Surrogate-model predictions

In0.5Ga0.5As, with In and Ga in alternate (001) planes (the real alloy is mostly random), Ni_Ga-Be_i complex; estimated HSE06; binding energy (positive if they attract) (Ni_Ga(-1) + Be_i(+2) → Ni_Ga–Be_i(+1)) 0.8 eV